Surrogate-model predictions for possibly hypothetical materials (not calculations).

When the (210) surface of YPtSb (F-43m, cubic) (from the bulk band edges) is calculated with ML-DFT-r2SCAN, the ionization energy is 3.63 eV.

We ran ML-DFT-HSE06 on the (10-10) surface of Ca2SrO3 (P-3m1, trigonal) (from the bulk band edges) and found that its ionization energy is 5.41 eV.

When the (001) surface of SrCu2S2 (I4/mmm, tetragonal) (from the bulk band edges) is calculated with ML-DFT-HSE06, the ionization energy is 2.88 eV.

We ran ML-DFT-HSE06 on the (100) surface of CdBeTe2 (I-42d, tetragonal) (from the bulk band edges) and found that its ionization energy is 5.74 eV.

When the (110) surface of Y3Ag3Bi4 (I-43d, cubic) (from the bulk band edges) is calculated with ML-DFT-HSE06, the ionization energy is 4.75 eV.

We ran ML-r2SCAN+U on the (010) surface of Ba6Ca2Co5Sb3O24 (P21/c) (from the bulk band edges) and found that its ionization energy is 5.29 eV.

We ran ML-DFT-r2SCAN on the (110) surface of K3SbH6F6 (P-1) (from the bulk band edges) and found that its ionization energy is 5.96 eV.

We ran ML-DFT-r2SCAN on the (001) surface of Sr2SiO5 (Immm, orthorhombic) (from the bulk band edges) and found that its ionization energy is 4.25 eV.

When the (0001) surface of BaMg2Sb2 (P-3m1, trigonal) (from the bulk band edges) is calculated with ML-r2SCAN+rVV10, the ionization energy is 4.10 eV.

We ran ML-DFT-HSE06 on the (10-10) surface of ZnGa2TiO6 (P63mc) (from the bulk band edges) and found that its ionization energy is 7.67 eV.

We ran ML-DFT-HSE06 on the (101) surface of BePdW2O8 (P4_2/m, tetragonal) (from the bulk band edges) and found that its ionization energy is 8.20 eV.

We ran ML-DFT-HSE06 on the (001) surface of PdTeO4 (C2/c, monoclinic) (from the bulk band edges) and found that its ionization energy is 7.64 eV.